# Properties predicted by machine learning for real and hypothetical materials (not first-principles results)

Within ML-DFT-r2SCAN, FrEu2AsO4 [I-42m] is found to have an estimated E$_{gap}$ of 0.05 eV. Within ML-DFT-r2SCAN, In3 Mg1 N8 Ti10 [Cmc2$_{1}$, no. 36] is found to have an estimated E$_{gap}$ of 0.00 eV. CuAl2SiBS7 [P31] was studied in ML-DFT-r2SCAN, where its estimated E$_{gap}$ equals 2.13 eV. Ga4 O13 V6 [P31m, no. 157] was studied in ML-DFT-r2SCAN, where its estimated E$_{gap}$ equals 0.16 eV.